Calculated results with some random noise added

diamond cubic Si (space group Fd-3m), Te on Si's site next to interstitial Cl | approximate HSE06 | binding energy (positive if they attract) (between neutral defects): 0.5 eV
Hf1 O4 Zr1 (space group Pc), magnesium-silicon pair (Mg_Hf–Si_Hf), atomically ordered alloy | approximate HSE06 (remark: the host may rearrange around Mg_Hf–Si_Hf(0)) | binding energy (positive if they attract) (Mg_Hf(-1) + Si_Hf(+1) → Mg_Hf–Si_Hf(0)): 1.71 eV
4H-SiC, scandium-carbon pair (Sc_Si–C_i) | approximate HSE06 | binding energy (positive if they attract) (Sc_Si(-1) + C_i(-1) → Sc_Si–C_i(-2)): 0.95 eV
β-Si3N4 (space group P63/m), C on Si's site next to Mg on Si's site | approximate HSE06 (remark: some electrons of C_Si–Mg_Si(-4) may be the host's own; C_Si–Mg_Si(-4) may not be converged) | binding energy (positive if they attract) (C_Si(-2) + Mg_Si(-2) → C_Si–Mg_Si(-4)): -0.99 eV